Estimates, from a fitted model

# ML-estimated fundamental gap [electronvolts]; ML-estimated formation enthalpy [eV/atom]
CsH0.96F0.04 is 4.31 -0.38
Rb2Ta0.95Sb0.05AgS4 is 2.71 -1.12
HgLi2Se4Sn is 1.50 -0.74
cesium tantalum selenide Cs3TaSe4 is 2.82 -1.34
Hg2YGaTe5 is 0.85 -0.64
TlSb0.8As0.2S2 is 1.69 -0.32
lithium potassium fluoride Li0.95K0.05F is 12.47 -3.20
zinc silver selenide ZnAg2Se2 is 1.13 -0.37
sodium ytterbium silver sulfide Na0.8YbAg0.2S2 is 2.28 -1.85
CuCS0.9O0.1NI0.01 is 3.75 0.13
Mo0.04S2W0.96 is 2.07 -0.90
Cs2MgSc2SnSe7 is 1.68 -1.47
gadolinium aluminum iron oxide GdAl0.7Fe0.3O3 is 3.11 -3.41
Rb2Sb4NiHgS9 is 1.56 -0.54
calcium platinum hafnium oxide Ca2PtHfO6 is 2.54 -2.76
KPb2I5 is 2.43 -0.85